PrMg(100)/Ti3AlC(110) by ML-r2SCAN+rVV10 (remark: this method failed a lab check) → W_sep 2.8 J/m2
V2Fe21B6(221) slab (space group Fm-3m) by ML-r2SCAN → work function φ 4.4 eV
KMg3Ag2 (space group P6/mmm) by ML-r2SCAN → plasma energy ħω_p 5.5 eV
Fe3CuGeAs3 (space group Pmm2) by ML-r2SCAN → shear modulus G 60 GPa
MnFeAs (space group Pnma) by ML-r2SCAN (remark: without LO-TO splitting) → highest optical phonon frequency at Γ 289 1/cm
Li2SiS3 (space group Cmc21), Li–Si exchange defect, charge: 0 by ML-r2SCAN → formation energy of a pair of neighbouring anti-site defects 2.3 eV
TiB2O5 (space group Amm2) by ML-r2SCANh → ion-clamped dielectric constant 3.2
Ho5Al6Ga3Fe3Ru3(10-1) slab (space group Cm) by ML-r2SCAN → surface energy σ 1.6 J/m2
non-crystalline Ge0.2As0.54S0.26 by ML-r2SCAN+rVV10 (remark: a learned potential made the glass) → elastic modulus 29 GPa
TiSi2(010) (Cmcm) contact on Ge4As2Te7(0001) by ML-r2SCAN+rVV10 with HSE06 band edges (remark: this method failed a lab check) → n-SBH 0.0 eV
ordered In0.5Ga0.5Sb (space group P-4m2), interstitial antimony (Sb_i) by ML-r2SCAN+rVV10 with HSE06 band edges (remark: further charges may be stable) → donor level (0/1+) above Ev 0.3 eV
BaSiN2 (space group P1), substitutional carbon impurity at the nitrogen site (C_N), at the defect's most favorable μ limit by ML-r2SCAN with HSE06 band edges (remark: further charges may be stable) → formation energy with the Fermi level at midgap 1.3 eV
La12Mg3CdIn4S28 (space group Imm2), 300 K by ML-r2SCAN → monoisotopic lattice thermal conductivity 1.5 W/m-K
interface between ScNi and 4H-SiC(000-1) by ML-r2SCAN → interface energy E_int 1.1 J/m2
TbTaO4 (space group C2/c) by ML-r2SCAN, quasi-harmonic to first order → mean linear thermal expansion coefficient at 300 K from r2SCAN 9 ppm/K
In7IrSiO8 (space group F-43m) by ML-HSE06 → ion-clamped dielectric constant 6.1
Y (space group P6/mmm), single silicon impurity atom by ML-r2SCAN → heat of solution with respect to the pure elemental solute -1.1 eV
Cs8PC2I6N(110) slab (space group Cm) by ML-r2SCAN+rVV10 → surface energy σ 0.2 J/m2
K2AuP (space group Cmcm), substitutional barium impurity at the gold site (Ba_Au) by ML-r2SCAN+rVV10 with HSE06 band edges (remark: further charges may be stable) → donor level (0/1+) above Ev 1.4 eV
KErS2(0001)/YSF(0001) by ML-r2SCAN+rVV10 (remark: this method failed a lab check) → W_sep 0.6 J/m2
Rb3Na3In4P6O24 (space group C2/c) by ML-r2SCAN → effective hole mass 12 m_0
NaBaAlWO6(01-1) slab (space group P1) by ML-r2SCAN+rVV10 → surface energy σ 1.2 J/m2
non-crystalline La0.26Ba0.14Se0.6 by ML-r2SCAN (remark: a learned potential made the glass) → static dielectric constant ε0 20
ordered Ba0.5Ca0.5Te (space group Pnc2) by ML-r2SCAN+rVV10 → shear modulus G 20 GPa
rhombohedral LaAlO3(11-20)/TiS3(001) heterojunction by ML-r2SCAN+rVV10 with HSE06 band edges → VBM of LaAlO3 relative to TiS3 -1.5 eV
Zr2MoN4 (space group Pmma) by ML-r2SCAN → predicted band gap Eg 0.0 eV
Y2ZrNi2O7 (space group I4) by ML-r2SCAN → effective hole mass 2.4 m_0
Ti2TaW (space group Fm-3m) by ML-r2SCAN → plasma energy ħω_p 6.9 eV
a-Hf2Sc2Te7/Si interface by ML-r2SCAN with hybrid band edges (remark: a learned potential made the glass; this method failed a lab check) → conduction band discontinuity (Hf2Sc2Te7 relative to Si) 1.1 eV
Na3GaS3 (space group P21/c), gallium vacancy defect (v_Ga), at the defect's most favorable μ limit by ML-r2SCAN+rVV10 with HSE06 band edges (remark: further charges may be stable) → formation energy with the Fermi level at midgap 1.5 eV
LaAuAl (space group Pnma) by ML-r2SCAN → plasma energy ħω_p 2.9 eV
Li2SrSiO4 (space group P21/c), 300 K by ML-r2SCAN → monoisotopic lattice thermal conductivity 2.8 W/m-K